| Compound | Space group | System | Theory | Remark | Result |
|---|---|---|---|---|---|
| 55ZnO·27WO3·18SiO2 glass | - | - | ML-r²SCAN+rVV10 | a learned potential made the glass | density (d) 5.29 g/cc |
| Mg6Si20As8Se66 glass | - | - | ML-r²SCAN with HSE06's shift | a learned potential made the glass; this method failed a lab check | estimated Tauc gap energy ET 2.13 eV |
| BaHf0.75Ti0.25O3/YInO3 heterostructure, (001) orientation, at the in-plane lattice constant of K0.5Ag0.5TaO3 | - | - | an ML model of a dielectric-dependent hybrid + spin-orbit coupling | this method failed a lab check | VBM of BaHf0.75Ti0.25O3 relative to YInO3 -0.32 eV |
| CsRbZrTe3 | Pbcm, #57 | (120) surface plane, from the bulk band edges | ML-HSE06 hybrid DFT | - | IP 4.20 eV |